Surrogate-model predictions for possibly hypothetical materials (not first-principles results)

48.1Al2O3-51.9WO3 glass (mol%) was studied in ML-r²SCAN (remark: a learned potential made the glass), where its static dielectric constant equals 9.
Within ML-r2SCAN+U+rVV10, MnSCl3 [C2] is found to have a mean electron effective mass of 3 electron masses.
Within ML-HSE, a (100)-oriented surface of monoclinic SiSeO [P2_1/c] (from the bulk band edges) is found to have an ionization potential of 7.0 eV.
A (10-10)-oriented surface of hexagonal La3NiGaS7 [P6_3] (from the bulk band edges) was studied in ML-r²SCAN, where its ionization potential equals 5.6 eV.
Within ML-r2SCAN with hybrid band edges, the interface between a-Mg0.8Sc0.2O1.1 and InGaAs2 (remark: a learned potential made the glass; this method failed a lab check) is found to have an electron barrier of 2.5 eV.
Within ML-r²SCAN, cubic Sm5Co8In3 [Pm-3m] (remark: 4f levels left out) is found to have a predicted band gap of 0.0 eV.
Within ML-r²SCAN, tetragonal YScSnGePt12 [P4mm] is found to have a formation energy of -0.7 eV per atom.
GaP/GaAs0.3125P0.5Sb0.1875 (substrate: GaP(001)) was studied in ML-HSE06 + spin-orbit coupling (remark: this method failed a lab check), where its electron barrier from the first layer into the second equals -0.1 eV.
Within ML-HSE, Ge4H2C4NCl5 [C2/m] is found to have a predicted band gap of 2.4 eV.
monoclinic Mg2Cr2In2CuF13 [C2] was studied in ML-r2SCAN+U and HSE06, where its static dielectric constant equals 10.
A P dopant on a Sn site in orthorhombic Cu2CdSnSe2S2 [Fmm2] was studied in ML-r2SCAN with HSE06 band edges (remark: further charges may be stable), where its transition level above valence band (+1/0) equals 0.8 eV.
The (001) surface of TiNb4Mo3 [P4/mmm] was studied in ML-r²SCAN, where its surface energy equals 2.5 J/m².